Neural-network predictions for possibly hypothetical materials

[ML-r2SCAN meta-GGA] RhInSbO6 (P-31c, trigonal): free-carrier plasma frequency = 1.07 eV
[ML-r²SCAN+rVV10 with HSE06 band edges] ZnGa2O4(100)/Sr2Sn(001) interface: valence-band offset (ZnGa2O4 minus Sr2Sn) = -3.99 eV
[ML-HSE06 hybrid DFT] CaCsAsO4(0 1 1) (P21/m, monoclinic), from the bulk band edges: VBM depth below vacuum = 6.23 eV
[ML-r2SCAN meta-GGA] Au7Cu7Al8Dy (I4/mmm, tetragonal): formation energy from the elements = -0.41 eV/atom
[ML-r2SCAN meta-GGA] Cd3MgTe4(0 0 1) (I-42m, tetragonal): surface energy γ = 0.37 J m-2
[ML-r²SCAN and r²SCAN+rVV10] NiSi3P4 (Pmn21, orthorhombic): ε_inf = 15.5
[ML-r²SCAN+rVV10] Sn2Rb2Te3 (I213, cubic): isotope-pure κph at T = 300 K, averaged over directions (BTE, r2SCAN) = 0.284 W/m-K
[ML-r²SCAN+rVV10] amorphous lanthanum silicon hafnium oxide (La0.44Si0.41Hf0.15O1.78) (remark: a learned potential made the glass): modulus of elasticity in tension = 83 GPa
[ML-r2SCAN meta-GGA] InGeNi3 (R-3) (remark: without LO-TO splitting): maximum zone-center phonon frequency (no LO-TO splitting) = 282 1/cm
[ML-r2SCAN meta-GGA] ZnNi5(21-30) (P63/mcm, hexagonal): surface energy γ = 2.15 J m-2
[ML-HSE06+SOC] Sn0.03125Si0.96875–GaAs heterointerface (substrate: GaAs(001)) (remark: this method failed a lab check): valence-band offset (Si0.96875Sn0.03125 minus GaAs) = -0.03 eV
[ML-r2SCAN meta-GGA] Rh3Te2(3 1 0) (Ibam, orthorhombic): E_vac − EF = 4.58 eV
[ML-r2SCAN meta-GGA] CuCrN6OC5 (I4mm, tetragonal): hole effective mass mh* = 12.4 m₀
[ML-r2SCAN meta-GGA] Nb3Sn in contact with In2AsP(001): interface energy = 0.09 J m-2
[ML-r²SCAN with HSE06 band edges] Zn3Mn4Na2Se8 (C2, monoclinic), V_{Na} defect (remark: further charges may be stable): (0/-) thermodynamic transition level above the valence band edge = 0.43 eV
[ML-r2SCAN meta-GGA] PdRhCa2N (P4/mmm, tetragonal): predicted Eg = 0.00 eV
[ML-HSE06 hybrid DFT] FrCeCuTeSe2 (P-1), interstitial H (remark: further charges may be stable): (+/0) thermodynamic transition level above the valence band edge = 0.62 eV
[ML-HSE06 hybrid DFT] Sr6PtP2O7 (P21212, orthorhombic): predicted Eg = 1.98 eV
[ML-r2SCAN meta-GGA] Zr5Sb2C3 (R-3m), (0001) surface: E_vac − EF = 5.02 eV
[ML-r²SCAN+rVV10] monolayer GeS on 1T-TaS2: unrelaxed work of separation W_sep = 0.33 J m-2
[ML-r²SCAN+rVV10] C17H12BrF5N2 (P-1): hole effective mass mh* = 9.7 m₀
[ML-r²SCAN with HSE06 band edges] Al6Ge5 (R-3c, rhombohedral), Ga_{Ge} defect, in the growth environment that most promotes this defect (remark: further charges may be stable): ΔHf (EF = E_VBM + Eg/2) = 0.23 eV
[ML-r2SCAN meta-GGA] amorphous Zr-Si-B (40 at.% Si and 15 at.% B, balance Zr, density 2.854 g/cm³) (remark: a learned potential made the glass): static relative permittivity = 18.6
[ML-r²SCAN with HSE06 band edges] La4Rh3 in contact with Si(001), with F segregation (remark: this method failed a lab check): ΦBn = 0.29 eV
[ML-r²SCAN+rVV10] TlPRuAuF12 (C2/m, monoclinic): compression modulus = 23.1 GPa
[an ML model of a dielectric-dependent hybrid+SOC] CaSnO3–BaGe0.5Sn0.5O3 heterointerface (substrate: GdScO3(001)) (remark: this method failed a lab check): valence-band offset (CaSnO3 minus BaSn0.5Ge0.5O3) = -0.56 eV
[ML-r2SCAN meta-GGA] FrTl5I6 (C2/m): high-frequency dielectric constant ε∞ (r2SCAN) = 4.80
[ML-r²SCAN+rVV10] amorphous Sr65Y19Ti16 oxide (remark: a learned potential made the glass): modulus of elasticity in tension = 64 GPa
[ML-r²SCAN+rVV10] Rh3Th8Te4S (R-3m, rhombohedral), neutral V_{Te} defect, Te-rich: defect formation energy = 4.02 eV
[an ML model of the study of a defect (r²SCAN+rVV10, against HSE06's band edges, with one trapped carrier's self-interaction removed)] PbO (Pbcm), Bi on Pb's site (remark: further charges may be stable): mid-gap defect formation energy in the most favourable chemical-potential limit = -0.30 eV
[ML-r²SCAN+rVV10] PdS2 monolayer/Zn(0001) interface: unrelaxed work of separation W_sep = 0.48 J m-2
[ML-r²SCAN+rVV10] amorphous ZrSrCaON (28.4 at.% Zr, 8.4 at.% Sr, 3.2 at.% Ca, 43.2 at.% O and 16.8 at.% N) (remark: a learned potential made the glass): ΔEf = -2.97 eV/atom